Surrogate-model predictions

Fd-3m Bi2Ir2O7(100) on R-3c IrF3(10-14) by estimated r²SCAN+rVV10 (remark: this method failed a lab check: work of separation) → work of separation (WoS) 1.97 J/m2
cubic LaPt<sub>2</sub>(110) deposited on cubic TiIr<sub>3</sub>(100) by estimated r²SCAN+rVV10 → work of separation (WoS) 3.7 J/m2
orthorhombic YF<sub>3</sub>(010) deposited on monoclinic HfS<sub>3</sub>(001) by estimated r²SCAN+rVV10 → work of separation (WoS) 0.26 J/m2
BaO-ended BaSnO<sub>3</sub>(001)–TiAl(101) interface by estimated r²SCAN+rVV10 (remark: this method failed a lab check: a work of adhesion's change between two substrates) → interfacial cleavage energy 1.23 J/m2
TaN(10-10) [P-6m2] deposited on hexagonal VP(10-10) by estimated r²SCAN+rVV10 → work of separation (WoS) 1.37 J/m2
cubic SrMnO<sub>3</sub>(110) deposited on cubic Cu<sub>3</sub>NbSe<sub>4</sub>(110) by estimated r²SCAN+rVV10 → work of separation (WoS) 0.93 J/m2
trigonal Te(10-10) deposited on orthorhombic CaSO<sub>4</sub>(100) by estimated r²SCAN+rVV10 → work of separation (WoS) 0.22 J/m2
cubic Al(111) deposited on cubic ZrW<sub>2</sub>(100) by estimated r²SCAN+rVV10 → work of separation (WoS) 4.63 J/m2